Machine-learned estimates follow: all values approximate what the named method would give, and none is a calculation or measurement. Some random noise has been added.

What does surrogate HSE06 give for the binding energy (energy released when two neutral defects form a neutral pair) of vanadium on the Sc sublattice and one Zn atom in an interstitial position in adjacent positions in the bixbyite Sc2O3 lattice? 1.2 eV.
Our surrogate HSE06 estimate of the neutral binding energy (referenced to the two isolated neutral defects, positive if pairing is favoured) for the first-neighbour pair formed by an interstitial Zn atom and a single Bi atom replacing O in rhombohedral LaAlO3 is about 4.1 eV.
Going by surrogate HSE06, the neutral-state binding energy for a single Sb atom replacing O adjacent to Ni on the Hf sublattice in HfSiO4 (I41/amd) should be 6.9 eV.
For the binding energy for ZrSiO4 containing Pd substituting for Si and substitutional S on the O site as nearest neighbours (remark: all defects neutral), the surrogate HSE06 value is 2.6 eV.
The binding energy (separated minus paired, all defects neutral) that surrogate HSE06 assigns to a pair of adjacent defects in La2O3 (P-3m1) comprising Mo at an interstitial site and one vanadium atom in place of a host La atom is 3.03 eV.
